Approximate values from a learned model (not first-principles results)

[ML-r2SCAN and r2SCAN+rVV10] rhombohedral Ba6P3N in R-3, No. 148: birefringence = 0.065
[ML-r²SCAN] orthorhombic K4EuNp2PaO12 in Fdd2, No. 43: distance to the next conduction band of its spin = 0.03 eV